Approximate values from a learned model for known or invented materials.

Calculations on RbKSbF5 (Cmcm) with ML-HSE yield an electronic permittivity of 2.18.

With ML-r²SCAN+rVV10, we obtain for a Hf(0001) coating on Si-terminated Mo3Si(110) (A15 structure) (remark: this method failed a lab check) a work of separation of 4.20 J/m².

Calculations on the RhAs/InAlP2(001) metal-semiconductor junction with ML-r²SCAN yield an interface energy of 0.66 J/m².

With ML-r²SCAN+rVV10 with HSE06 band edges, we obtain for the tetragonal Fe2B(101)/cubic C(100) interface, coincidence cell 3 (remark: this method failed a lab check) an electron barrier of 4.26 eV.

Calculations on YSe2GaGe (I4mm) with ML-r²SCAN yield a shear modulus of 30.0 GPa.

Calculations on Mo3Ba2O8(31-1) surface (C2/m, monoclinic) (from the bulk band edges) with ML-r²SCAN+U yield an ionization energy of 4.23 eV.

With ML-r²SCAN, we obtain for Sc2Pt on AlGaSb2(110) an interface energy of 0.02 J/m².

With ML-HSE06+SOC, we obtain for the Si0.21875Ge0.78125/Si0.15625Ge0.84375 heterojunction, (001) orientation, at the in-plane lattice constant of Ge0.9Sn0.1 (remark: this method failed a lab check) a hole barrier from the first layer into the second of -0.03 eV.

With ML-r²SCAN+rVV10 with HSE06 band edges, we obtain for a film of delafossite CuCrO2(01-12) on tetragonal Ba2OTe(001) a valence offset (film less substrate) of -0.52 eV.

With ML-r²SCAN+rVV10 with HSE06 band edges, we obtain for the hexagonal Tc(0001)/trigonal Si3N4(10-10) interface (remark: this method failed a lab check) an electron barrier of 3.95 eV.

With ML-r²SCAN, we obtain for a neutral copper vacancy (V_{Cu}) in AlCuPt6 (P4/mmm, tetragonal) (Cu-rich) a defect formation energy of 1.10 eV.

Calculations on a crystalline W3YN4/a-Al2O3 gate stack, interfacial oxygen 2 nm⁻² with ML-r²SCAN (remark: a learned potential made the glass) yield a unrelaxed work of separation of 2.56 J/m².

Calculations on the Ba0.5Pb0.5Hf0.75Ti0.25O3/SrZrO3 heterojunction, (001) orientation, at the in-plane lattice constant of BaZr0.5Sn0.5O3 with an ML model of a dielectric-dependent hybrid+SOC (remark: this method failed a lab check) yield an electron barrier from the first layer into the second of 1.21 eV.

Calculations on Mg3Cs2Te4 (Ibam, orthorhombic) with ML-r²SCAN+rVV10 yield a mean lattice thermal conductivity with one isotope of each element at 300 K by the Boltzmann equation in r2SCAN of 0.83 W/(m K).

Calculations on C12H32CaO19 (C2, monoclinic) with ML-r²SCAN+rVV10 yield a shear modulus of 10.7 GPa.

Calculations on amorphous As26Ga17Ge10Se47 with ML-r²SCAN+D3 (remark: a learned potential made the glass) yield a predicted gap without tail states of 1.62 eV.

With ML-r²SCAN, we obtain for a neutral cerium vacancy (V_{Ce}) in AlCe3 (P63/mmc, hexagonal) (Ce-rich) a defect formation energy of 1.46 eV.

With ML-r²SCAN with HSE06 band edges, we obtain for an aluminum vacancy (V_{Al}) in Al2ZnTe4 (Pmn21, orthorhombic) (growth conditions most conducive to defect formation) (remark: further charges may be stable) a formation energy with Fermi level in mid gap of 1.07 eV.

With ML-r²SCAN, we obtain for AlAu4Mg (C2/m, monoclinic) a bulk modulus of 125 GPa.

Calculations on the In0.1875Ga0.8125Sb/In0.1875Al0.8125As0.875Sb0.125 heterojunction, (001) orientation, at the in-plane lattice constant of GaAs with ML-HSE06+SOC (remark: this method failed a lab check) yield a hole barrier from the first layer into the second of 1.37 eV.

Calculations on Ga2V5B2C (R-3m, rhombohedral) with ML-r²SCAN yield a predicted band gap of 0.00 eV.

With an ML model of a learned potential, we obtain for amorphous As30Sb16Si7Se47 a density of 4.42 g/cm³.

With ML-r²SCAN+U, we obtain for AuFe2As3O12 (R-3c, rhombohedral) a mean electron mass of 6.2 m_e.

With ML-HSE, we obtain for B8H12Br2Se (C2/c, monoclinic) a predicted band gap of 4.90 eV.